Surrogate-model predictions

V₅Si₃(110) (I4/mcm) on a MoO₂(100) (P4₂/mnm) substrate
functional: ML-estimated r²SCAN+rVV10
work of separation: 3.46 J/m²